A fitted model's guesses for materials that may not exist (not first-principles results):

ML-r²SCAN+rVV10 with HSE06 band edges gives Pt3Sn(111) on ZrO2(100) (polar orthorhombic hafnia structure) an electron barrier of 1.8 eV.
ML-r²SCAN+rVV10 with HSE06 band edges predicts that Cd(0001) on Si2N2O(010) (sinoite structure) has an electron barrier of 4.1 eV.
ML-r²SCAN+rVV10 with HSE06 band edges gives Ag(001) on SrO-ended SrTiO3(001) (cubic perovskite structure) an electron barrier of 1.4 eV.
ML-r²SCAN+rVV10 with HSE06 band edges predicts that Rh(111) on LiAlO2(100) (γ-LiAlO2 structure) has an electron barrier of 2.7 eV.
ML-r²SCAN+rVV10 with HSE06 band edges predicts that Li(110) on BeO(10−10) (wurtzite structure) has an electron barrier of 3.8 eV.
ML-r²SCAN+rVV10 with HSE06 band edges gives the Bi(0001)/rhombohedral perovskite-structured LaAlO3(10−14) interface an electron barrier of 1.8 eV.
ML-r²SCAN+rVV10 with HSE06 band edges gives Fe(110) on Na2O(110) (antifluorite structure) an electron barrier of 0.3 eV.
ML-r²SCAN+rVV10 with HSE06 band edges gives TiAl(101) on CaSnO3(001) (orthorhombic perovskite structure) an electron barrier of 0.1 eV.
ML-r²SCAN+rVV10 with HSE06 band edges predicts that the Hf(0001)/TiO2(001) (brookite type) interface has an electron barrier of 0.2 eV.
ML-r²SCAN+rVV10 with HSE06 band edges gives the Sb(0001)/thortveitite-structured Y2Si2O7(110) interface an electron barrier of 3.3 eV.
ML-r²SCAN+rVV10 with HSE06 band edges gives the Tl(0001)/lithium niobate-structured LiTaO3(10−10) interface an electron barrier of 1.1 eV.
ML-r²SCAN+rVV10 with HSE06 band edges gives the Fe(110)/Sr-terminated orthorhombic perovskite-structured SrHfO3(101) interface an electron barrier of 2.0 eV.
ML-r²SCAN+rVV10 with HSE06 band edges predicts that the Pb(111)/orthorhombic perovskite-structured CaSnO3(001) interface has an electron barrier of 0.7 eV.
ML-r²SCAN+rVV10 with HSE06 band edges gives the Au(001)/wurtzite-structured AlN(10−10) interface an electron barrier of 3.4 eV.
ML-r²SCAN+rVV10 with HSE06 band edges gives Ir(111) on LiCl(110) (rock salt structure) an electron barrier of 4.4 eV.
ML-r²SCAN+rVV10 with HSE06 band edges predicts that Fe(110) on ZrO2(001) (tetragonal zirconia structure) has an electron barrier of 1.3 eV.